Within ML-r2SCAN+rVV10, a-B0.73In0.15Na0.12O1.38 (remark: a learned potential made the glass) is found to have an energy of formation ΔE_f of -2.40 eV per atom.
a-Zr0.74Te0.22Ge0.04O2 was studied in ML-r2SCAN+rVV10 (remark: a learned potential made the glass), where its energy of formation ΔE_f equals -3.00 eV per atom.
Within ML-r2SCAN+rVV10, amorphous La40Hf35Si25 oxynitride with 39% N (remark: a learned potential made the glass) is found to have an energy of formation ΔE_f of -2.77 eV per atom.
a-AlSiOxNy (Al:Si = 51:49, O:N = 92:8) was studied in ML-r2SCAN+rVV10 (remark: a learned potential made the glass), where its energy of formation ΔE_f equals -2.88 eV per atom.
a-As0.13Te0.46S0.41 was studied in ML-r2SCAN+rVV10 (remark: a learned potential made the glass), where its energy of formation ΔE_f equals 0.07 eV per atom.
Within ML-r2SCAN+rVV10, amorphous Ta56Ni44 oxide (remark: a learned potential made the glass) is found to have an energy of formation ΔE_f of -2.64 eV per atom.
Within ML-r2SCAN+rVV10, a-Ga0.24P0.06Te0.29S0.41 (remark: a learned potential made the glass) is found to have an energy of formation ΔE_f of -0.35 eV per atom.
a-Ag0.35Zn0.11Te0.54 was studied in ML-r2SCAN+rVV10 (remark: a learned potential made the glass), where its energy of formation ΔE_f equals -0.08 eV per atom.